Predictions of a model fitted to DFT for possibly hypothetical materials (not simulated directly)

BaS3 (P-42_1m), chlorine-for-sulfur substitution, under the most favorable growth conditions for the defect; ML-r2SCAN+rVV10 with HSE06 band edges (remark: further charges may be stable); formation energy ΔEf with the Fermi level at the center of the bandgap: 1.0 eV
Pa3Fe7P4 (C2/m), (100) surface; ML-r2SCAN; electron work function: 3.6 eV
CrAs2 in bilayer form; ML-r2SCAN+rVV10 (remark: this method failed a lab check); work of adhesion: 0.44 J/m²
MnZn2RuAu4 (C2/m), (001) surface; ML-r2SCAN; surface energy per unit area: 1.1 J/m²
Ag3ReBr8 (C222), (201) surface; ML-r2SCAN+rVV10; surface energy per unit area: 0.2 J/m²
interface of SrSnO3 with PbHfO3 on a (001) SrHf0.25Sn0.75O3 substrate; an ML model of a dielectric-dependent hybrid+SOC (remark: this method failed a lab check); conduction-band offset (PbHfO3 minus SrSnO3): 0.6 eV
La-Si-Y-Sr-O-N glass (cation ratio La:Si:Y:Sr = 67:20:7:6, N/(N+O) = 0.15); ML-r2SCAN (remark: a learned potential made the glass); estimated Eg including tail states: 3.1 eV
Na3GdCl6 (P-1), interstitial hydrogen; ML-DD-RSH-CAM (remark: further charges may be stable); (+1/0) level relative to the valence band maximum: 5.1 eV
CaY3Au4 (R-3m); ML-r2SCAN; formation energy per atom: -0.9 eV/atom
Hf0.72Zr0.13Zn0.08Si0.07Ox glass; ML-r2SCAN (remark: a learned potential made the glass); εs: 18
Ra2CeUO6(100) surface (Fm-3m); ML-r2SCAN+U; surface energy per unit area: 0.8 J/m²
BaTiO3/Ba0.5Pb0.5ZrO3 on Ba0.5Ca0.5HfO3(001); an ML model of a dielectric-dependent hybrid+SOC (remark: this method failed a lab check); valence-band offset (BaTiO3 minus Ba0.5Pb0.5ZrO3): -0.2 eV